Values estimated by a neural network for known or invented materials:

| crystal | symmetry | theory | ω_p [eV] |
|---|---|---|---|
| Ti2Si3Ni22 | F-43m | ML-r²SCAN | 2.23 |